rhombohedral Ir3Ge2 [R-3m, no. 166] by ML-r²SCAN → zero-point energy 29.1 meV per atom
monoclinic Lu5TeSeO3 [Pc, no. 7] by ML-r²SCAN → interband contribution to ε2 at 3 eV 4.38
Pm-3m NiAl(110) on Fm-3m PbS(110) by ML-r2SCAN+rVV10 → minimum distance across the interface d_min 2.29 Å
orthorhombic ZrPdSi4 [Cmcm, no. 63] by ML-r²SCAN → RMS Fermi velocity 5.50 ×10⁵ m/s